Surrogate-model predictions for real and hypothetical materials.

Br2Ca3Nd2O5 in I4/mmm
functional: ML-hybrid DFT (HSE06)
remark: 4f levels left out
estimated minimum direct band gap: 5.07 eV

O4Ra3Sr in R3m
functional: ML-r2SCAN0
estimated minimum direct band gap: 4.13 eV

Se2Y in Immm
functional: ML-hybrid DFT (HSE06)
estimated minimum direct band gap: 1.59 eV

Ac4CaK2NiO14Rb2 in I4/mmm
functional: ML-r2SCAN+U
estimated minimum direct band gap: 0.97 eV